Learned estimates of DFT results for known or invented materials

ML-r²SCAN+SOC run on RbGaBr4 [Pnma] finished: spin splitting of the conduction band = 0.0 meV
ML-r²SCAN+SOC run on PoSe2 [C2] finished: spin splitting of the conduction band = 117.0 meV
ML-r²SCAN+SOC run on Hf2ThSe6 [C2/m] finished: spin splitting of the conduction band = 0.0 meV
ML-r²SCAN+SOC run on BaSrAsI [R3m] finished: spin splitting of the conduction band = 0.1 meV
ML-r²SCAN+SOC run on CsLi(ClO4)2 [R-3m] finished: spin splitting of the conduction band = 0.0 meV
ML-r²SCAN+SOC run on N13H13F3O2 [P-1] finished: spin splitting of the conduction band = 0.0 meV
ML-r²SCAN+SOC run on SrBeAsF [P4/nmm] finished: spin splitting of the conduction band = 0.0 meV
ML-r²SCAN+SOC run on SrCa3Y2V2O12 [Pna21] finished: spin splitting of the conduction band = 0.0 meV